Neural-network predictions for materials that may not exist

When La(111) on CaSnO3(001) (orthorhombic perovskite structure) is calculated with ML-r²SCAN+rVV10 with HSE06 band edges, the electron barrier is 0.1 eV.
We ran ML-r²SCAN+rVV10 with HSE06 band edges on Au(111) on LaGaO3(100) (orthorhombic perovskite structure) and found that its electron barrier is 2.6 eV.
When K(110) on GaN(11−20) (wurtzite structure) is calculated with ML-r²SCAN+rVV10 with HSE06 band edges, the electron barrier is 0.6 eV.
We ran ML-r²SCAN+rVV10 with HSE06 band edges on the Ga₂O₃(100) (β-gallia type)–Ni(111) interface and found that its electron barrier is 0.6 eV.
When the SiO₂(100) (rutile type)–Pt(001) interface is calculated with ML-r²SCAN+rVV10 with HSE06 band edges, the electron barrier is 3.2 eV.
We ran ML-r²SCAN+rVV10 with HSE06 band edges on Ta(110) on BP(110) (zinc blende structure) and found that its electron barrier is 1.2 eV.
When the fluorite-structured ThO₂(111)–TiN(001) interface is calculated with ML-r²SCAN+rVV10 with HSE06 band edges, the electron barrier is 1.6 eV.
When the wurtzite-structured AlN(112̄0)–Au(001) interface is calculated with ML-r²SCAN+rVV10 with HSE06 band edges, the electron barrier is 3.3 eV.
When the fluorite-structured BaF₂(110)–Cu₃Au(111) interface is calculated with ML-r²SCAN+rVV10 with HSE06 band edges, the electron barrier is 4.1 eV.
We ran ML-r²SCAN+rVV10 with HSE06 band edges on Al(111) on LiTaO3(10−10) (lithium niobate structure) and found that its electron barrier is 0.7 eV.
We ran ML-r²SCAN+rVV10 with HSE06 band edges on the olivine-structured BeAl₂O₄(100)–Cr(110) interface and found that its electron barrier is 4.5 eV.
We ran ML-r²SCAN+rVV10 with HSE06 band edges on the sinoite-structured Si₂N₂O(110)–Pb(001) interface and found that its electron barrier is 4.2 eV.